Approximate values: calculated results with some random noise added.

When Sc in place of Al or Ga at the interface of AlAs on GaAs(001) (1.56×10¹⁴ per cm²) is treated with approximate HSE06, the E_seg (relative to bulk AlAs) is about 0.03 eV.
Going by approximate r2SCAN, the (0/1-) defect level above the top of the valence band for a N–Zr defect pair (N(O)–Zr(Si)) in α-quartz SiO2 should be about 2.8 eV.
For tellurium replacing germanium or silicon at the interface of Si0.5Ge0.5 grown on (001)-oriented germanium (1.55×10¹⁴/cm²) (remark: the alloy is an ordered stand-in), the E_seg (relative to bulk Si0.5Ge0.5) expected from approximate HSE06 is about 0.05 eV.
With exchange and correlation described by approximate r2SCAN, the maximum saddle-point energy of jumps in which the solute moves for Mg migration by the vacancy mechanism in SnO2 (P42/mnm, rutile, on Sn's site, paired with a vacancy of Sn, charge -6) (remark: r2SCAN's barrier changed by -0.51 eV from the smaller supercell to the larger, so it may not be converged in the cell's size; The guest and the vacancy have formal charges of one sign, so they may repel, and be kept together only by the definition; In r2SCAN a form with the empty site further from the guest, or the host further rearranged, lies up to 1.0 eV below the lowest compact form; In r2SCAN, at the lowest form, a mostly filled level lies 0.35 eV above the host's conduction edge, so with that method's gap the defect may not hold this charge there) is 1.94 eV.
Modelling the ZrSi/InGaAs2 (110) interface (remark: this method failed a lab check: a barrier's change between two contacts on one III–V crystal; this method failed a lab check: a barrier's change between two nitrides or other such compounds on Si or Ge) with approximate r²SCAN with HSE06 band edges, one finds that the EF − Ev at the interface is 0.94 eV.
The approximate PBE0 value of the (1+/0) defect level above the top of the valence band for a Li–Li defect pair (Li(Be)–Li(Be)) in wurtzite BeO (P6_3mc) is about 0.49 eV.
Note on a CaFI/Mg(OH)2 heterobilayer: conduction band step from Mg(OH)2 to CaFI with approximate r²SCAN+rVV10 with HSE06 band edges is -0.66 eV.
We report the approximate r2SCAN metastable (1+/0) defect level above the top of the valence band for an In–Sr defect pair (In(Hf)–Sr(Hf)) in monoclinic HfO2 (remark: the host may rearrange around In_Hf–Sr_Hf(0)) as about -0.66 eV.
For reference, the approximate r2SCAN E_f^vac for diffusion of the Pd(Ru)-Vac(Ru) complex in hcp Ru is 3.1 eV.
In this work, the pairing energy (positive if bound) for neutral pair from neutral constituents for B on Ge's site next to B on Si's site in zinc-blende SiGe (F-43m, an ordered alloy) (remark: B_Si(-1) can rearrange into a lower defect) at the approximate HSE06 level is about -0.50 eV.
What does approximate PBE0 give for the pairing energy (positive if bound) for (C(O)-Vac(O))^{••••••} formed from C(O)^{••••} + Vac(O)^{••} of a C–vacancy defect pair (C(O)–Vac(O)) in β-Ga2O3 (C2/m) (remark: C_O–v_O(+6) may not be converged; the host may rearrange around C_O–v_O(+6))? -1.90 eV.
When a Pna2_1 CdP2 (100)/Pm-3m RbAu (110) junction is treated with approximate r²SCAN+rVV10, the work per unit area to separate the interface into two free surfaces is about 0.5 J m⁻².
Approximate HSE06 (Ansatz, unrelaxed, k points: 2) change in electron Schottky barrier height for As for Si in the film (site 2, with 4 Co and 2 Si as neighbours) at a contact of amorphous Co0.50Si0.50 on Si, sample 1: 0.10 eV.
The short answer is that the approximate r2SCAN segregation energy relative to bulk silicon for interstitial Li at the Si/Si0.75Ge0.25(001) interface (0.83×10¹⁴/cm²) (remark: the alloy is an ordered stand-in) is 0.0 eV.
The table lists the approximate r²SCAN+rVV10 with HSE06 band edges EF − Ev at the interface for BiOBr monolayer contacted by Sc (0001) (remark: this method failed a lab check: a barrier's change between two contacts, against spectra) as about 3.92 eV.
In the approximate r²SCAN (VASP, on a learned potential's structure, cutoff ev: 450, mesh ang: 32, semicore: True) description of a Σ3(112) grain boundary in W with C in hole 1, in a 2-fold cell, the ΔE_seg per defect is about -1.8 eV.
